Neural-network predictions for real and hypothetical materials:

formula & space group & functional & remark & result \\
\hline
amorphous indium-antimony-selenium (18 at.% In, 31 at.% Sb and 51 at.% Se) & - & ML-r2SCAN+rVV10 & a learned potential made the glass & elastic modulus 27.1 GPa \\
β-AlIn₀.₅Ga₀.₅O₃–β-In₀.₅Ga₁.₅O₃ heterointerface (substrate: β-Ga₂O₃(010)) & - & an ML model of a dielectric-dependent hybrid with spin–orbit coupling & this method failed a lab check & valence band step from β-In₀.₅Ga₁.₅O₃ to β-AlIn₀.₅Ga₀.₅O₃ -0.09 eV \\
a-(B₀.₇₉Al₀.₂₁)₂O₃ & - & ML-r2SCAN+rVV10 & a learned potential made the glass & elastic modulus 41.7 GPa \\
orthorhombic HfMnSr₂S₅ & Cmc2₁, No. 36 & ML-DFT-HSE06 & - & high-frequency relative permittivity 5.60 \\